Rough figures, taken from calculations and perturbed at random.

In approximate DFT (r2SCAN), the lowest energy found at a separation of 4.35 Å relative to the nearest-neighbor pair (charge state +2) associated with F<sub>O</sub>–Hf<sub>Al</sub> in rhombohedral perovskite lanthanum aluminium oxide is -0.45 eV.
At the approximate DFT (r2SCAN) level, the lowest energy found at a separation of 4.71 Å relative to the nearest-neighbor pair (charge state 0) for C<sub>Ge</sub>–Si<sub>Ge</sub> in germanium is about 0.04 eV.
For the lowest energy found at a separation of 3.93 Å relative to the nearest-neighbor pair (charge state +3) of Sb<sub>Ge</sub>–V<sub>O</sub> in rutile germanium(IV) oxide, approximate DFT (r2SCAN) yields -1.0 eV.
For Bi<sub>Si</sub>–Te<sub>Si</sub> in elemental silicon, we find the approximate DFT (r2SCAN) lowest energy found at a separation of 5.45 Å relative to the nearest-neighbor pair (charge state +3) to be -0.4 eV.
Density functional theory with approximate DFT (r2SCAN) puts the lowest energy found at a separation of 3.22 Å relative to the nearest-neighbor pair (charge state 0) for N<sub>O</sub>–Si<sub>Al</sub> in sapphire (aluminum(III) oxide) at 0.60 eV.
